Machine-learning estimates for materials that may not exist (not calculations):

Ba4ThB3IrN5(13-41) (R3c, #161)
functional: ML-DFT-r2SCAN
predicted gap at face: 0.4 eV

La6Sc42Bi7AsRu16 (P2/m, #10)
functional: ML-DFT-r2SCAN
width of hyperbolic range: 0.00 eV

NaHf2PdF11 (C2/m)
functional: ML-r²SCAN+U
predicted gap slope with log volume: 0.0 eV

SnEu2AsCl3 (P4/mmm, #123)
functional: ML-r²SCAN+rVV10
spin polarisation at Fermi level: 89 %

Gd3TlO (Pm-3m, #221)
functional: ML-r²SCAN+rVV10
largest atomic moment: 7 μB

Ca2La3Mn2Nb2P2N7 (I4/mmm, #139)
functional: ML-DFT-r2SCAN
largest atomic moment: 3.3 μB

BaB2Te4 (P6_1, #169)
functional: ML-r²SCAN+rVV10
hole mass (in the ab plane): 1.9 m_e

Ti3FeIr2 (P4/mmm)
functional: ML-DFT-r2SCAN
universal anisotropy index: 0.13

La6Ge2SbTe3 (C2/m)
functional: ML-r²SCAN+rVV10
mean interband ε2 from 800 to 2500 nm: 5

Y2Au3Sn2 (R-3m, #166)
functional: ML-DFT-r2SCAN
interband ε2 (0.5 eV): 47

PrNdF6 (P321, #150)
functional: ML-DFT-r2SCAN
universal anisotropy index: 0.3

MnFeAl4N6 (R3m, #160)
functional: ML-DFT-r2SCAN
density: 4.0 g/cm³

TaTe3 (P2_1/m, #11), neutral vacancy on the Te sublattice, Te-rich
functional: ML-r²SCAN+rVV10
unrelaxed formation energy: 1.7 eV

Pd3Ir (I4/mmm, #139)
functional: ML-DFT-r2SCAN
interband ε2 (0.75 eV): 118

Al4FeW5 (P4/mmm, #123)
functional: ML-DFT-r2SCAN
cohesive energy with spin-orbit coupling: 5.7 eV/atom

BaSrCrTaO6 (F-43m)
functional: ML-r²SCAN+rVV10
magnetisation: 0.00 T